Surrogate-model predictions

Formula; Method; Remark; W_sep [J m-2]
Fm-3m NiSi2(110) on Fm-3m ScSe(100); estimated r2SCAN+rVV10; -; 1.57
Pnma YScO3(100) deposited on P21/c La2SiO5(100); estimated r2SCAN+rVV10; -; 1.87
AgMg(110) on Li3PO4(110) (lithiophosphate structure); estimated r2SCAN+rVV10; this method failed a lab check: a work of adhesion's change between two substrates; 0.57
I4/mcm Mo5Si3(110) on I-42d ZnSnAs2(110); estimated r2SCAN+rVV10; this method failed a lab check: work of separation; 2.65
Imm2 Cu2GeTe3(101) deposited on Pnma Cd2GeAs4(100); estimated r2SCAN+rVV10; this method failed a lab check: work of separation; 0.77
Fm-3m TiN(100) deposited on Cmcm HfSi2(001); estimated r2SCAN+rVV10; -; 1.7
Im-3m Cs(110) deposited on Pm-3m Ca3BiN(110); estimated r2SCAN+rVV10; this method failed a lab check: work of separation; 0.3
P63/mmc Ru(10-10) deposited on Fm-3m HgF2(100); estimated r2SCAN+rVV10; this method failed a lab check: work of separation; 2.52